Estimates for ideal, clean interfaces

When the cubic Au(110)/cubic LaH2(111) interface is calculated with surrogate r2SCAN+rVV10, the work of separation is 2.38 J/m2.
We ran surrogate r2SCAN+rVV10 on the trigonal MgI2(01-11)/cubic GaAs(110) interface and found that its work of separation is 0.33 J/m2.
When the W(111) (Im-3m)/tetragonal BaAu2O4(110) interface is calculated with surrogate r2SCAN+rVV10 (remark: this method failed a lab check: work of separation), the work of separation is 3.16 J/m2.
We ran surrogate r2SCAN+rVV10 on the rhombohedral Tl2O(0001)/orthorhombic KCuO2(110) interface and found that its work of separation is 0.29 J/m2.
When the orthorhombic PtGe(001)/tetragonal Gd2BiO2(001) interface is calculated with surrogate r2SCAN+rVV10, the work of separation is 2.38 J/m2.
When the tetragonal RuO2(101)/hexagonal AuSn(10-10) interface is calculated with surrogate r2SCAN+rVV10, the work of separation is 1.38 J/m2.
When Pa-3 RuTe2(100) on F-43m AgI(100) is calculated with surrogate r2SCAN+rVV10, the work of separation is 0.8 J/m2.
We ran surrogate r2SCAN+rVV10 on the cubic PrMg(100)/hexagonal Ta2GaC(0001) interface and found that its work of separation is 2.98 J/m2.